Estimated by a model fitted to DFT

surrogate r2SCAN+rVV10 gives orthorhombic BaCO3(100) covered by cubic PdCu3(111) (remark: this method failed a lab check: work of separation) a work of separation of 0.73 J/m².
surrogate r2SCAN+rVV10 gives bcc Nb(110) covered by rutile RuO2(110) a work of separation of 4.74 J/m².
surrogate r2SCAN+rVV10 gives monoclinic ZrTe3(001) covered by cubic BaNbO3(110) a work of separation of 0.83 J/m².
surrogate r2SCAN+rVV10 gives Fm-3m ScB12(111) on Fm-3m LaMg3(111) a work of separation of 4.24 J/m².
surrogate r2SCAN+rVV10 gives bcc Mo(110) covered by rutile RuO2(110) a work of separation of 3.92 J/m².
surrogate r2SCAN+rVV10 predicts that hexagonal Re(10-10) covered by hexagonal Cd(10-10) has a work of separation of 2.78 J/m².
surrogate r2SCAN+rVV10 predicts that hexagonal ZnO(10-10) covered by TiSi2-type RuAl2(111) has a work of separation of 2.34 J/m².
surrogate r2SCAN+rVV10 predicts that Im-3m Mo(110) on I-42d CuPN2(100) (remark: this method failed a lab check: work of separation) has a work of separation of 3.46 J/m².
surrogate r2SCAN+rVV10 gives orthorhombic Sr3As4(110) covered by monoclinic Li3TaO4(001) a work of separation of 0.74 J/m².
surrogate r2SCAN+rVV10 predicts that trigonal Rb2PtC2(10-10) covered by orthorhombic InGaN2(010) [wurtzite (10-10)] has a work of separation of 0.87 J/m².
surrogate r2SCAN+rVV10 gives pyrochlore La2Zr2O7(110) covered by spinel MgSc2S4(110) a work of separation of 0.88 J/m².
surrogate r2SCAN+rVV10 predicts that cubic ZnS(110) covered by cubic TaIr3(110) (remark: this method failed a lab check: work of separation) has a work of separation of 2.47 J/m².
surrogate r2SCAN+rVV10 predicts that Fddd RuAl2(001) on Fm-3m ThO2(111) has a work of separation of 1.03 J/m².
surrogate r2SCAN+rVV10 predicts that the TaSi2(11−21) (C40 structure)–Ru(0001) interface (remark: this method has passed no lab check, and failed one on pairs that react) has a work of separation of 5.17 J/m².
surrogate r2SCAN+rVV10 gives the VSi-ended V3Si(001) (A15 structure)–Ce(111) interface (remark: this method has passed no lab check, and failed one on pairs that react) a work of separation of 3.2 J/m².
surrogate r2SCAN+rVV10 gives tetragonal TeO2(100) covered by cubic Rb2O(100) a work of separation of 1.01 J/m².